crystal  symmetry  theory  result
K12InGa3Te12  P21/c  ML-r²SCAN+rVV10  valence-band hole effective mass 4 m_0
Cd3Hg6Ge4Te2S11  C2  ML-r²SCAN+rVV10, without spin-orbit coupling, averaged at 300 K, over all directions  avg. m_h* 0.9 m_0